{"formula": "ordered Sn0.5Ge0.5Te", "sg": "#26", "xc": "ML-hybrid DFT (HSE06)", "electronic permittivity": 18}